Estimates, from a fitted model

For each compound: ML-estimated work function Φ [eV]; ML-estimated volume per atom [Å³]
CH5N2AlBr3 = 5.01 16.74
AlInS3 = 5.26 22.9
HfTe1.83Se0.17 = 5.01 29.4